# ML estimates for real and hypothetical materials

With ML-r²SCAN, we obtain for Y2Au/BP(110) an interfacial energy of -0.2 J/m2.
Calculations on YAu/GaN(000-1) with ML-r²SCAN yield an interfacial energy of 0.7 J/m2.